Rough figures, taken from calculations and perturbed at random.

For migration of the phosphorus interstitial in zinc blende GaAs (1+ charge state), we find the approximate r2SCAN migration barrier in all three dimensions to be about 0.50 eV.
In the case of the gallium–zinc complex (GaSn–ZnSn) in rutile SnO2 (P42/mnm) (remark: the host may rearrange around Ga_Sn–Zn_Sn(0); the host may rearrange around Ga_Sn–Zn_Sn(-1)), the (0/-) CTL above the VBM from approximate r2SCAN is 0.78 eV.
Note that the approximate r2SCAN (+/-) CTL above the VBM for the calcium–tantalum complex (CaZr–TaZr) in baddeleyite (ZrO2) (remark: the host may rearrange around Ca_Zr–Ta_Zr(+1)) is about 0.26 eV.
The short answer is that the approximate r2SCAN with hybrid band edges electron injection barrier for amorphous Y2O3 on monolayer MoS2 (remark: a learned potential made the glass; this method failed its lab check) is about 4.2 eV.
When Al on Zr's site next to Si on Hf's site in HfZrO4 (Pc, an ordered alloy) is treated with approximate r2SCAN, the association energy (isolated defects minus complex) for Al_{Zr}⁻ + Si_{Hf}⁺ → (Al_{Zr}-Si_{Hf})⁰ is 0.58 eV.
The predicted (0/-) CTL above the VBM for the boron–magnesium complex (BGa–MgGa) in wurtzite GaN (P63mc), using approximate r2SCAN, is -0.55 eV.
If you need the E_rel (lowest found at r = 5.55 Å, q = 0, zero at the nearest pair) for As on Si's site next to Ga on Si's site in zinc-blende SiGe (F-43m, an ordered alloy) (remark: As_Si–Ga_Si(0) can rearrange into a lower defect), approximate r2SCAN gives about -0.1 eV.
Question: For the tin–hydrogen complex (Sn_{Si}–H_{i}) in alpha-quartz SiO2, what is the association energy (isolated defects minus complex) for Sn_{Si}⁰ + H_{i}⁰ → (Sn_{Si}-H_{i})⁰ in approximate HSE06? Answer: 1.78 eV.
Question: For the carbon–fluorine complex (C_{i}–F_{i}) in diamond cubic Si (Fd-3m), what is the association energy (isolated defects minus complex) for neutral defects in approximate HSE06? Answer: 1.45 eV.
Applied to the boron impurity neighbouring 1 Si in a cavity of the amorphous Ti0.33Si0.67 overlayer at its contact with the silicon substrate (site 3 of sample 4), approximate r2SCAN (VASP, relaxed) gives the change in electron Schottky barrier height as about -0.03 eV.
If you need the E_rel (lowest found at r = 4.02 Å, q = 0, zero at the nearest pair) for the nitrogen–tantalum complex (NO–TaHf) in monoclinic HfZrO4 (Pc, an ordered alloy), approximate r2SCAN gives about 0.33 eV.
For the 2D migration barrier in the (0 0 1) plane for diffusion of the Pt_{Ti}-v_{Ti} complex in hcp Ti, the approximate r2SCAN value is 0.86 eV.
We report the approximate HSE06 association energy (isolated defects minus complex) for Be_{Ga}⁻ + Cl_{O}⁺ → (Be_{Ga}-Cl_{O})⁰ for the beryllium–chlorine complex (BeGa–ClO) in monoclinic Ga2O3 as about 1.4 eV.
In this work, the E_m (3D, upper bound) for Ta migration by the interstitial mechanism in GeO2 (P42/mnm, rutile, charge +3) at the approximate r2SCAN level is about 2.90 eV.
With approximate r2SCAN+rVV10 with HSE06 band edges, the VBM of ZnGa2S4 relative to Zn2PN3 for I-4 ZnGa2S4(100) on Cmc21 Zn2PN3(100) is -2.0 eV.
Approximate r2SCAN+rVV10 with HSE06 band edges CBM of MoTeS relative to HfSe2 for MoTeS on HfSe2: about 0.04 eV.
Approximate HSE06 puts the metastable (4+/3+) CTL below the CBM for the carbon–nitrogen complex (CO–NO) in monoclinic ZrO2 (remark: a level of C_O–N_O may be missing) at 3.7 eV.
